Compound	Space group	Method	CIELAB lightness L*
Hf2MgGa3Ge4	P-4m2	ML-r2SCAN	82.2
La2Rh	Pnma	ML-r2SCAN	75.0
ordered W0.5Mo0.5B	Amm2	ML-r2SCAN	81.5
Ce4Ga11Cu5Pt2Au6	P-4m2	ML-r2SCAN	80.4
Ba5Zr4Zn	P4/mmm	ML-r2SCAN	78.3
Ta5Nb6W	Immm	ML-r2SCAN	75.0
MgZr2Si3Sb2	Cmc2_1	ML-r2SCAN	77.0
GaCuZn	C2/m	ML-r2SCAN	87.6
Y2Rh4InGe3	P-4m2	ML-r2SCAN	76.2
NbRh4Zn2Ge	P4/mmm	ML-r2SCAN	77.6
Ca6Re2ON	Fm-3m	ML-r2SCAN	69.5
MoVSeF2	P4/mmm	ML-r2SCAN	67.2
SrNiSn2	R-3m	ML-r2SCAN	68.5
La2Au3ZnIn4	P-4m2	ML-r2SCAN	77.8
Ga3Rh2	P4/mmm	ML-r2SCAN	74.4
TaTi2InSi4W3	F222	ML-r2SCAN	76.4